Estimates, from a fitted model

# ML-estimated band gap [electronvolts]; ML-estimated heat conductivity [W/(m K)]
GeSe<sub>4</sub>Sb<sub>2</sub>: 0.72 0.74
Co<sub>0.6</sub>Ni<sub>0.4</sub>MnO<sub>3</sub>: 1.3 4.52
Ga6SbP5: 1.8 16.2
Ge0.2Pt0.8O2 (P42/mnm): 1.6 28.1
Mg(AlF<sub>4</sub>)<sub>2</sub>: 12.0 7.6
GaSbTe<sub>0.3</sub>: 0.65 3.23
CsTi<sub>0.08</sub>S<sub>1.92</sub>O<sub>6</sub>: 3.1 1.56
TlPbBr<sub>0.3</sub>Cl<sub>2.7</sub>: 3.4 0.293